Neural-network predictions for materials that may not exist (not simulated directly).

With ML-revTPSS, we obtain for Sc5Ta5P6N3 (P2/m, No. 10) a predicted E_gap of 0.00 eV.